| Compound | Symmetry | Functional | Elastic tensor component C13 [GPa] |
|---|---|---|---|
| CoSrSO6 | P312, no. 149 | ML-r²SCAN+U | 61 |
| YbCu2 | P63/mmc | ML-r2SCAN | 59 |
| In4Sr | Imma, no. 74 | ML-r2SCAN | 32 |
| Au4CaAs3 | P4/mmm, no. 123 | ML-r2SCAN | 79 |